Surrogate-model predictions

surrogate r2SCAN+rVV10 gives GaSb (110)/TiO2 (101) [I4_1/amd] an interface separation energy of 0.3 J m-2.
surrogate r2SCAN+rVV10 predicts that Mo3Ga (100)/Ti (0001) has an interface separation energy of 5 J m-2.
surrogate r2SCAN+rVV10 gives cubic GaN (100)/Cu3PSe4 (010) an interface separation energy of 1.8 J m-2.
surrogate r2SCAN+rVV10 gives Fm-3m Co2MnSi(110) on P21/c LaTaO4(001) (remark: this method failed a lab check: work of separation) an interface separation energy of 1 J m-2.
surrogate r2SCAN+rVV10 predicts that InTe (110)/TaB (010) has an interface separation energy of 2.8 J m-2.
surrogate r2SCAN+rVV10 predicts that Hf2Si (101)/GeAsSe (001) (remark: this method failed a lab check: work of separation) has an interface separation energy of 1.9 J m-2.
surrogate r2SCAN+rVV10 predicts that ThIr5 (11-21)/Nb5N6 (10-12) has an interface separation energy of 3.1 J m-2.
surrogate r2SCAN+rVV10 gives Fd-3m PrPt2(110) on P63/mmc Ru(0001) an interface separation energy of 3.7 J m-2.